Neural-network predictions for possibly hypothetical materials (not simulated directly):

Task: estimate the ML-r2SCAN with HSE06 band edges result for a substitutional Cl impurity at the O site in Ti$_3$Ca$_2$O$_8$ (C2/m) (growth conditions giving the lowest defect formation energy) (remark: further charges may be stable).
Answer: formation energy for E$_F$ in the middle of the band gap -0.32 eV

Task: estimate the ML-r2SCAN result for Pd2B on 6H-SiC(0001).
Answer: interface energy E$_{int}$ 1.31 J/m²

Q: What does ML-HSE06 with spin–orbit coupling give for Zn0.5Mg0.5S0.375Se0.625/Al0.25Ga0.75P0.6875Sb0.3125 on In0.625Ga0.375P(110) (remark: this method failed a lab check)?
A: The conduction-band offset (Al$_{0.25}$Ga$_{0.75}$P$_{0.6875}$Sb$_{0.3125}$ minus Zn$_{0.5}$Mg$_{0.5}$S$_{0.375}$Se$_{0.625}$) is 0.10 eV.

Task: estimate the ML-r2SCAN+rVV10 result for BaZn(SeO3)2 (P21/c).
Answer: bulk elastic modulus 38.1 GPa

Task: estimate the ML-HSE06 result for HgIn$_2$MgK$_2$S$_6$ (Fmm2).
Answer: estimated energy gap 2.73 eV

Task: estimate the ML-r2SCAN result for the interface between YZn and β-Ga$_2$O$_3$(001).
Answer: interface energy E$_{int}$ -4.21 J/m²

Task: estimate the ML-r2SCAN result for a dilute Mn solute in In (I4/mmm).
Answer: heat of solution with respect to the pure elemental solute 0.41 eV

Q: What does ML-HSE06 give for Sc5PSe5 (C2/m)?
A: The estimated energy gap is 0.00 eV.